RbLiHPO3 in P21 / ML-r2SCAN / atomisation energy per atom including spin-orbit effects: 4.44 eV/atom
Cu2MgIn2Se5 in Cm / ML-r2SCAN / hole polaron binding energy: 15.1 meV